Estimated by a model fitted to DFT

film of Ni3Sn4(001) on BaHfN2(001) / ML-estimated r²SCAN+rVV10 (remark: this method failed a lab check: work of separation) / interface separation energy 0.89 J m-2
film of Ta2C(0001) on NdPt2(110) / ML-estimated r²SCAN+rVV10 / interface separation energy 4.29 J m-2
film of BaSrTi2O6(100) [perovskite (110)] on Bi2SiO5(100) / ML-estimated r²SCAN+rVV10 / interface separation energy 1.34 J m-2
film of Na3Sb(0001) on Sc2O2S(0001) / ML-estimated r²SCAN+rVV10 / interface separation energy 0.46 J m-2
F-43m SiGe(110) on Pm-3m LaAlO3(110) / ML-estimated r²SCAN+rVV10 / interface separation energy 2.03 J m-2
film of AlInAs2(100) [zincblende (110)] on Mg2GeO4(110) / ML-estimated r²SCAN+rVV10 / interface separation energy 2.29 J m-2
Pm-3m HoRh(111) on P63mc MoN(10-10) / ML-estimated r²SCAN+rVV10 / interface separation energy 3.31 J m-2
film of BaAg5(10-10) on MgB2(10-11) / ML-estimated r²SCAN+rVV10 / interface separation energy 1.56 J m-2
Fm-3m NiSi2(110) on R-3m Sr3P2O8(01-12) / ML-estimated r²SCAN+rVV10 (remark: this method failed a lab check: work of separation) / interface separation energy 0.64 J m-2
film of Pd3Te2(010) on CoPt(100) / ML-estimated r²SCAN+rVV10 / interface separation energy 3.28 J m-2
film of NdZn(111) on YPtSb(110) / ML-estimated r²SCAN+rVV10 (remark: this method failed a lab check: work of separation) / interface separation energy 2.07 J m-2
Ni(001) on layered boron nitride-structured BN(0001) / ML-estimated r²SCAN+rVV10 (remark: this method failed its lab check) / work of interfacial separation per unit area 0.54 J m-2